Output of a DFT surrogate for materials that may not exist

We ran ML-r2SCAN on a neutral Mn vacancy in Ca4As3Mn [Cmmm] (Mn-rich) and found that its formation energy is 1.05 eV.
We ran ML-HSE06 on Cu3InSe4 [I-43m] and found that its predicted band-gap energy is 0.00 eV.
When the Mn–Mo antisite pair in orthorhombic MoMn2P4 [Immm] (charge: 0) is calculated with ML-r2SCAN, the formation energy of a close antisite pair is 0.92 eV.
When Zr3SiN [Fddd] is calculated with ML-r2SCAN, the resistivity ρ at 300 K is 46.4 μΩ-cm.
We ran ML-r2SCAN on trigonal BaHgZnF6 [P312] and found that its predicted band-gap energy is 3.47 eV.
When amorphous aluminum titanium yttrium oxynitride (Ti/(Al+Ti+Y) = 0.3, Y/(Al+Ti+Y) = 0.05, N/(N+O) = 0.39) is calculated with ML-r2SCAN+rVV10 (remark: a learned potential made the glass), the modulus of elasticity in tension is 167 GPa.
We ran ML-r2SCAN+rVV10 on the ZrSeS bilayer (remark: this method failed a lab check) and found that its work of adhesion is 0.278 J/m2.
We ran ML-DD-RSH-CAM on S vacancy in SrHfS3 [Pnma] (remark: further charges may be stable) and found that its (0/+) defect level above the top of the valence band is 2.49 eV.
We ran ML-r2SCAN+U on the monoclinic RbYGeWO6 (001) surface [P21] and found that its γ_surf is 0.18 J/m2.
We ran ML-r2SCAN+rVV10 on orthorhombic Cd3Bi3S2I3O4 [Cmcm] (remark: without LO-TO splitting) and found that its top zone-centre optical mode is 562 cm-1.
We ran ML-r2SCAN+U on V2S5 [P-1] and found that its ion-clamped dielectric constant is 10.2.
When monoclinic La2CdZnTi2O9 [P21/c] is calculated with ML-HSE06, the predicted band-gap energy is 4.31 eV.